## tetragonal La$_{4}$Al$_{2}$Cu$_{5}$Si [I4/mmm]
ML-DFT-r2SCAN results
B$_{0}$: 70 GPa

## orthorhombic La$_{3}$V$_{2}$Sn$_{9}$ [Immm]
ML-DFT-r2SCAN results
estimated band gap: 0.00 eV

## triclinic AuInBi$_{14}$O$_{24}$ [P1]
ML-r2SCANh results
ΔE$_{f}$: -1.20 eV/atom

## monoclinic Mg$_{2}$HgSbAs [P2$_{1}$/m]
ML-r2SCAN and r2SCAN+rVV10 results
static dielectric constant ε$_{0}$: 26.6

## tetragonal FeRh$_{2}$Ir [I4/mmm], Ir interstitial migration, path: the easiest
ML-r2SCAN on a learned potential's paths results
diffusion energy barrier: 0.91 eV

## Pm-3m HoTl(110) on Fd-3m Co3O4(100), fit 2
ML-r2SCAN+rVV10 with HSE06 band edges results
remark: this method failed a lab check; 4f levels left out
Φ$_{Bn}$: 1.27 eV

## ZrCoIrGa [F-43m]
ML-DFT-r2SCAN results
ΔE$_{f}$: -0.68 eV/atom

## CeNiVO5 [P-1], neutral Ce vacancy, Ce-rich
ML-r2SCAN+U results
ΔE$_{f}$: 8.30 eV

## Ni6SnS2 [I4mm], (110) surface
ML-DFT-r2SCAN results
surface energy σ: 1.07 J/m²

## cubic Ba$_{4}$SnP$_{4}$ [P$\bar{4}$3n], temperature: 300
ML-r2SCAN+rVV10 results
direction-averaged phonon thermal conductivity of the isotopically pure crystal at 300 K from the Boltzmann transport equation with r2SCAN: 1.80 W/(m·K)

## orthorhombic La$_{3}$Rh$_{2}$Ga$_{2}$ [Pbcm]
ML-DFT-r2SCAN results
ΔE$_{f}$: -0.82 eV/atom

## tetragonal La$_{2}$Si$_{4}$AuGe$_{3}$ [P$\bar{4}$m2]
ML-DFT-r2SCAN results
ΔE$_{f}$: -0.38 eV/atom